# Properties predicted by machine learning for materials that may not exist (not simulated directly)

- sodium actinium neptunium sulfide (Na4Ac3NpS8) (R-3m, No. 166): ML-r2SCAN shifted to the HSE06 gap refractive-index anisotropy at 589 nm 0.3
- ZnMnF4 (C2/c): ML-r2SCAN+U shifted to the HSE06 gap refractive-index anisotropy at 589 nm 0.015
- strontium thulium cobalt oxide (SrTmCo4O7) (P1, No. 1): ML-r2SCAN+U shifted to the HSE06 gap refractive-index anisotropy at 589 nm 0.4
- C10H15N9Zn (P-1, No. 2): ML-r2SCAN+rVV10 shifted to the HSE06 gap refractive-index anisotropy at 589 nm 0.4
- potassium barium neptunium sulfide (K3Ba2NpS6) (C2/m, No. 12): ML-r2SCAN+rVV10 shifted to the HSE06 gap refractive-index anisotropy at 589 nm 0.17
- ClNi3O8Te2Y (Pmmn, No. 59): ML-r2SCAN+U refractive-index anisotropy at 589 nm 0.08
- Rb6Ca3MgZn2Sb6 (C2/m): ML-r2SCAN+rVV10 shifted to the HSE06 gap refractive-index anisotropy at 589 nm 0.6
- scandium(III) sulfide (I41md, No. 109): ML-r2SCAN+rVV10 shifted to the HSE06 gap refractive-index anisotropy at 589 nm 0.03
- RbCdInCl6 (P312): ML-r2SCAN+rVV10 shifted to the HSE06 gap refractive-index anisotropy at 589 nm 0.013
- Ba4ZnMo3O12 (Immm): ML-r2SCAN+U shifted to the HSE06 gap refractive-index anisotropy at 589 nm 0.6
- AsK2Mo3RhS5 (P1, No. 1): ML-r2SCAN shifted to the HSE06 gap refractive-index anisotropy at 589 nm 0.9
- Ag2Nb2O21V6 (P63/m, No. 176): ML-r2SCAN shifted to the HSE06 gap refractive-index anisotropy at 589 nm 0.09
- CaAgTeCl (R-3m): ML-r2SCAN+rVV10 shifted to the HSE06 gap refractive-index anisotropy at 589 nm 0.06
- Ba2DyO3I (P4/nmm): ML-r2SCAN+rVV10 shifted to the HSE06 gap refractive-index anisotropy at 589 nm 0.024
- BrH6N2NaO2Zr (Pmn21, No. 31): ML-r2SCAN+rVV10 shifted to the HSE06 gap refractive-index anisotropy at 589 nm 0.05
- Rb2HfI2Cl4 (Imm2): ML-r2SCAN+rVV10 shifted to the HSE06 gap refractive-index anisotropy at 589 nm 0.11
- Ba2UP3 (C2/m): ML-r2SCAN+rVV10 shifted to the HSE06 gap refractive-index anisotropy at 589 nm 0.4
- Hf2Be2ZnHgF15 (P21/m): ML-r2SCAN+U shifted to the HSE06 gap refractive-index anisotropy at 589 nm 0.11
- As3O12RbZn4 (C2/c, No. 15): ML-r2SCAN shifted to the HSE06 gap refractive-index anisotropy at 589 nm 0.022
- CuDy3GeSe7 (P-1, No. 2): ML-r2SCAN shifted to the HSE06 gap refractive-index anisotropy at 589 nm 0.15
- Ag2BeSSnTe3 (Cm, No. 8): ML-r2SCAN+rVV10 shifted to the HSE06 gap refractive-index anisotropy at 589 nm 0.4
- BiGeO6Sb (P-31c, No. 163): ML-r2SCAN shifted to the HSE06 gap refractive-index anisotropy at 589 nm 0.015
- F6GeRa (P-1, No. 2): ML-r2SCAN shifted to the HSE06 gap refractive-index anisotropy at 589 nm 0.012
- Ta3SbP6O24 (R3): ML-r2SCAN shifted to the HSE06 gap refractive-index anisotropy at 589 nm 0.015
- CsMo2Nb2O12Rb (P3, No. 143): ML-r2SCAN shifted to the HSE06 gap refractive-index anisotropy at 589 nm 0.08
- C15H18BrNO4S (P21, No. 4): ML-r2SCAN+rVV10 shifted to the HSE06 gap refractive-index anisotropy at 589 nm 0.15
- C10H6Br2Cl4CuN2 (C2/c, No. 15): ML-r2SCAN+rVV10 shifted to the HSE06 gap refractive-index anisotropy at 589 nm 0.3
- calcium manganese iridium oxide (Ca2Mn9Ir3O20) (Cm, No. 8): ML-r2SCAN+U shifted to the HSE06 gap refractive-index anisotropy at 589 nm 0.5
- C10H6CuSb6O8 (P-1, No. 2): ML-r2SCAN+rVV10 shifted to the HSE06 gap refractive-index anisotropy at 589 nm 0.21
- Mg2OSe (I-42d): ML-r2SCAN shifted to the HSE06 gap refractive-index anisotropy at 589 nm 0.03
- Ca3AgAsO6 (R-3c): ML-r2SCAN shifted to the HSE06 gap refractive-index anisotropy at 589 nm 0.03
- TbInTe3 (P21/m): ML-r2SCAN shifted to the HSE06 gap refractive-index anisotropy at 589 nm 0.4